Estimated by a model fitted to DFT

ML-HSE06 predicts that the Bi_Ge-Mn_Ge complex in diamond-cubic Ge has a Fermi-level-dependent binding energy at the valence band's top of 0.27 eV.

ML-HSE06 gives P occupying one Si site as a nearest neighbour of As occupying one Si site in 3C-SiC a complex binding energy, As_Si(+1) + P_Si(+1) → As_Si–P_Si(+2) of -0.49 eV.

estimated HSE06 predicts that interstitial K paired with a Ni_i interstitial in tetragonal SrTiO3 (I4/mcm) has a binding energy evaluated at mid-gap of -0.07 eV.

ML-HSE06 predicts that an extra, interstitial C atom next to interstitial N in cubic BAs (F-43m) has a binding energy when E_F lies at the conduction band's bottom of 1.7 eV.

surrogate HSE06 predicts that the Al_Ge-Pd_Si pair in SiGe, ordered as zinc blende (the real alloy is random) has a binding energy when E_F lies at the conduction band's bottom of -0.15 eV.

ML-estimated HSE06 predicts that a nearest-neighbor pair of Ta at a Mo site and substitutional Ta on the Mo sublattice in 2H-MoS2 (P63/mmc) has a binding energy (positive if they attract) (Ta_Mo(-1) + Ta_Mo(-1) + h⁺ → Ta_Mo–Ta_Mo(-1)) of -0.18 eV.

surrogate HSE06 predicts that As at a site normally held by Si next to one Be atom in place of a host Si atom in alpha-quartz SiO2 has a neutral complex dissociation energy of 3.96 eV.

ML-predicted HSE06 predicts that N at an O site paired with a missing O atom in monoclinic HfO2 has a neutral-state association energy of 2.88 eV.

estimated HSE06 gives the first-neighbour pair formed by the Be-on-In substitution and the Hf-on-In substitution in bixbyite In2O3 (Ia-3) a pair binding energy for a Fermi level at the host's own trapped hole's level of -0.54 eV.

ML-HSE06 gives a nearest-neighbor pair of magnesium replacing a boron atom and carbon substituting for nitrogen in cubic BN a complex binding energy for total charge -2 of -1.83 eV.

ML-estimated HSE06 predicts that C on Sc's site next to interstitial Sc in cubic Sc2O3 (Ia-3) has a binding energy with pair and constituents neutral of 6.28 eV.

estimated HSE06 gives the Bi_Si-Be_i complex in c-Si an equilibrium binding energy at mid-gap of 0.5 eV.

surrogate HSE06 gives Li on Be's site next to interstitial F in wurtzite BeO (P63mc) a binding energy (positive if they attract) (Li_Be(-1) + F_i(-1) → Li_Be–F_i(-2)) of -0.19 eV.

surrogate HSE06 predicts that the Ti_Zr-Be_i complex in monoclinic ZrO2 has a charge-conserving binding energy for Ti_Zr(-1) + Be_i(0) → Ti_Zr–Be_i(-1) of 0.43 eV.

surrogate HSE06 gives a vacant S site beside a Hf atom occupying a Zn site in zinc-blende ZnS a E_B (neutral) of 1.8 eV.

estimated HSE06 predicts that Si substituting for Ga beside Cu replacing a Ga atom in zinc-blende GaP (F-43m) has a pair binding energy at total charge -1 of 0.73 eV.

ML-estimated HSE06 predicts that the 1NN complex of Nb at a site normally held by Ga with Se on the O sublattice in β-Ga2O3 has a pair binding energy at total charge +6 of -1.93 eV.

estimated HSE06 gives Mn in place of one Zr atom paired with substitutional N on the O sublattice in zircon (ZrSiO4) a binding energy for Mn_Zr(-2) + N_O(-1) → Mn_Zr–N_O(-3) of -0.86 eV.

ML-HSE06 predicts that the Si_O-Fe_i complex in orthorhombic Si2N2O has a binding energy (positive if they attract) (Fermi level at the valence band's top) of -0.42 eV.

ML-predicted DFT-HSE06 predicts that a complex of a Ca-for-Ga substitution and an interstitial vanadium atom in zinc-blende gallium(III) arsenide (F-43m) has a complex binding energy (positive = bound) for Ca_Ga^{-} + vanadium_i^{+} ⇌ (Ca_Ga-vanadium_i)^{0} of 0.55 eV.

estimated HSE06 gives a complex of Al on the Ti site and La substituting for Ti in anatase TiO2 a complex binding energy for total charge 0 of 0.81 eV.

surrogate HSE06 predicts that Sr on Ga's site next to a vacancy of In in In0.5Ga0.5As, with In and Ga in alternate (001) planes (the real alloy is mostly random) has a neutral-state association energy of 1.28 eV.

ML-HSE06 predicts that the Al_Y-Be_Y complex in cubic Y2O3 (Ia-3) has a complex binding energy with E_F at mid-gap of 0.39 eV.

estimated HSE06 predicts that Sc substituting for Al and a single Fe atom replacing Al side by side in wurtzite AlN (P63mc) has a stabilization energy of the pair in Fe_Al(0) + Sc_Al(0) → Fe_Al–Sc_Al(0) of 0.05 eV.

ML-HSE06 gives oxygen substituting for hafnium next to an extra, interstitial hydrogen atom in HfZrO4 (Pc) (an ordered alloy) a E_B (neutral) of 3.31 eV.

ML-estimated HSE06 gives an extra H atom between lattice sites in the first coordination shell of Fe at an interstitial site in α-Al2O3 a binding energy associated with Fe_i(+1) + H_i(+1) → Fe_i–H_i(+2) of -0.16 eV.

surrogate HSE06 predicts that the Nb-on-Ga substitution as a nearest neighbour of Li at a site normally held by Ga in wurtzite GaN (P63mc) has an energy lowering upon pairing, Li_Ga(-2) + Nb_Ga(+2) → Li_Ga–Nb_Ga(0) of 2.25 eV.

ML-estimated HSE06 gives substitutional K on the In sublattice next to a vacancy on the P site in zinc-blende InP a binding energy (positive if they attract) (K_In(0) + v_P(+1) → K_In–v_P(+1)) of 2.29 eV.

ML-HSE06 predicts that a complex of a vacancy on the O site and a Cl_i interstitial in rutile GeO2 (P42/mnm) has a Fermi-level-dependent binding energy at mid-gap of 0.58 eV.

surrogate HSE06 gives the Si_C substitutional defect next to N occupying one C site in cubic diamond (C) a binding energy in the neutral charge state of 1 eV.

ML-estimated HSE06 predicts that Nb occupying one Mg site as a nearest neighbour of the Ti-on-Mg substitution in periclase (MgO) has a binding energy of the pair in charge state 0 of 0.46 eV.

ML-predicted HSE06 gives one Al atom in place of a host Zn atom as a nearest neighbour of Fe at an interstitial site in zinc-blende ZnTe a binding energy (positive if they attract) (Al_Zn(+1) + Fe_i(+1) → Al_Zn–Fe_i(+2)) of -0.26 eV.